LuVO$_4$(100) (I4$_1$/amd)/Lu(0001) (P6$_3$/mmc) was studied in ML-r2SCAN+rVV10 (remark: this method failed a lab check), where its ideal work of separation (W$_{sep}$) equals 2.87 J/m2.